Estimates for ideal, clean interfaces

Compound; Functional; Remark; Interfacial work of separation [J m-2]
tetragonal NbRu(101) grown on cubic GaAs(110); ML-r2SCAN+rVV10; this method failed a lab check: work of separation; 2.46
P63/mmc Lu(0001) on Fm-3m Cs2GeF6(110); ML-r2SCAN+rVV10; this method failed a lab check: work of separation; 0.85